SrCr2SnF9 [Cmme] by ML-r2SCAN+U (remark: without LO-TO splitting) → highest phonon wavenumber at q = 0 (without LO–TO splitting) 537 1/cm
Gd2CrHg3SeO8 [I41md], (100) facet, from the bulk band edges by ML-HSE06 hybrid DFT → IP 6.1 eV
Co3Si [Pm-3n], neutral vacancy on the cobalt sublattice, Co-rich chemical potentials by ML-r2SCAN meta-GGA → defect formation enthalpy ΔHf 0.9 eV
MgGa2GeN4 [I-42m], lithium replacing magnesium by ML-DD-RSH-CAM (remark: further charges may be stable) → (0/-) thermodynamic transition level above the valence band edge 1.3 eV
amorphous Si0.7Nb0.3O1.84N0.2 on GaN by ML-r2SCAN with hybrid band edges (remark: a learned potential made the glass; this method failed a lab check) → electron tunneling barrier 1.8 eV
Zr3MoN4 [Pm-3m] by ML-r2SCAN meta-GGA → predicted electronic band gap 0.0 eV
Se0.67Te0.2As0.1P0.03 glass by ML-r2SCAN+rVV10 (remark: a learned potential made the glass) → mass per unit volume 4.6 g/cm³
NiAl(110)/BaO-ended BaTiO3(001) interface by ML-r2SCAN+rVV10 (remark: this method failed a lab check) → work of separation 0.8 J m⁻²